## Ni (001) in contact with zinc blende-structured BAs (110)
ML-r2SCAN+rVV10 with HSE06 band edges results
electron injection barrier: 1.5 eV

## TiN(001) on Y2SiO5(−111) (X2 oxyorthosilicate structure)
ML-r2SCAN+rVV10 with HSE06 band edges results
electron injection barrier: 2.0 eV

## Ga (010) in contact with Si3N4 (0001) (β-silicon nitride type)
ML-r2SCAN+rVV10 with HSE06 band edges results
electron injection barrier: 3.7 eV

## Cu (001) in contact with fluorite-structured PbF2 (111)
ML-r2SCAN+rVV10 with HSE06 band edges results
electron injection barrier: 2.2 eV